Surrogate-model predictions

C [Fd-3m], As migration by the interstitial mechanism, diamond-cubic, charge +3 | surrogate r2SCAN | migration barrier 4.23 eV
Y3Al5O12 [Ia-3d], Ca migration by the interstitial mechanism, garnet, charge +2 | ML-r2SCAN | migration barrier 0.93 eV
SiC [P63mc, hexagonal], diffusion of Si-site Zn via Si vacancies, 4H, q = 0 | estimated HSE06 | migration barrier 5.12 eV
WS2 [P63/mmc, hexagonal], P hopping between interstitial positions, bulk 2H, q = +1 | surrogate r2SCAN | migration barrier 0.89 eV